Estimated by a model fitted to DFT

{"formula": "NaCl(110)/AlAs(100)", "xc": "ML-r2SCAN+rVV10", "interface separation energy [J m⁻²]": 0.67}
{"formula": "LiTl(100)/B(01-12)", "xc": "ML-r2SCAN+rVV10", "remark": "this method failed a lab check: work of separation", "interface separation energy [J m⁻²]": 2.31}
{"formula": "Pm-3n V3Sb(100) on C2/m NbAs2(20-1)", "xc": "ML-r2SCAN+rVV10", "interface separation energy [J m⁻²]": 3.06}
{"formula": "CaHI(001)/InP(100)", "xc": "ML-r2SCAN+rVV10", "interface separation energy [J m⁻²]": 0.34}
{"formula": "Fd-3m YPt2(100) on Pnma HfSi(110)", "xc": "ML-r2SCAN+rVV10", "interface separation energy [J m⁻²]": 3.24}
{"formula": "Ti2O(0001)/Ba4As2O(001)", "xc": "ML-r2SCAN+rVV10", "remark": "this method failed a lab check: work of separation", "interface separation energy [J m⁻²]": 1.49}
{"formula": "δ-NbN(100)/Ta4AlC3(0001)", "xc": "ML-r2SCAN+rVV10", "interface separation energy [J m⁻²]": 3.08}
{"formula": "HfN(100)/YbIn(110)", "xc": "ML-r2SCAN+rVV10", "interface separation energy [J m⁻²]": 1.97}
{"formula": "Pnma GdScO3(100) on F-43m GaP(110)", "xc": "ML-r2SCAN+rVV10", "interface separation energy [J m⁻²]": 1.43}
{"formula": "SrPd2(100)/PrOCl(001)", "xc": "ML-r2SCAN+rVV10", "remark": "this method failed a lab check: work of separation", "interface separation energy [J m⁻²]": 0.69}
{"formula": "InSe(0001) (P-6m2)/Li3Sb(111)", "xc": "ML-r2SCAN+rVV10", "interface separation energy [J m⁻²]": 0.45}
{"formula": "V(110)/cubic ZnS(110)", "xc": "ML-r2SCAN+rVV10", "remark": "this method failed a lab check: work of separation", "interface separation energy [J m⁻²]": 2.58}
{"formula": "NdB6(111)/Pt2Si3(0001)", "xc": "ML-r2SCAN+rVV10", "interface separation energy [J m⁻²]": 2.01}
{"formula": "Zr2Si(001)/Mo3Al2C(100)", "xc": "ML-r2SCAN+rVV10", "interface separation energy [J m⁻²]": 4.78}
{"formula": "Im-3m Ta(100) on R-3 CrGeTe3(0001)", "xc": "ML-r2SCAN+rVV10", "remark": "this method failed a lab check: work of separation", "interface separation energy [J m⁻²]": 2.18}
{"formula": "LaNi2(110)/LaPb3(110)", "xc": "ML-r2SCAN+rVV10", "interface separation energy [J m⁻²]": 2.03}
{"formula": "C2/m Nb6C5(021) on I4/mmm La2BiO2(103)", "xc": "ML-r2SCAN+rVV10", "interface separation energy [J m⁻²]": 2.03}
{"formula": "V3Si(110)/Ac(110)", "xc": "ML-r2SCAN+rVV10", "interface separation energy [J m⁻²]": 2.7}
{"formula": "I4/mcm CuAl2(101) on Fm-3m BaO(100)", "xc": "ML-r2SCAN+rVV10", "remark": "this method failed a lab check: work of separation", "interface separation energy [J m⁻²]": 1.11}
{"formula": "ScGe(001)/CoSi2(110)", "xc": "ML-r2SCAN+rVV10", "interface separation energy [J m⁻²]": 2.48}
{"formula": "YB-terminated YB2(11−21) (aluminium diboride structure) with a Pb(001) overlayer", "xc": "ML-r2SCAN+rVV10", "remark": "this method has passed no lab check, and failed one on pairs that react", "work of interfacial separation per unit area [J m⁻²]": 1.3}
{"formula": "monoclinic MoO2(10-1)/AgScSe2(10-12)", "xc": "ML-r2SCAN+rVV10", "remark": "this method failed a lab check: work of separation", "interface separation energy [J m⁻²]": 1.03}
{"formula": "YbIn(111)/BaPd(010)", "xc": "ML-r2SCAN+rVV10", "interface separation energy [J m⁻²]": 1.48}
{"formula": "I4/mmm ZrH2(101) on Pnma PdGe(011)", "xc": "ML-r2SCAN+rVV10", "interface separation energy [J m⁻²]": 2.21}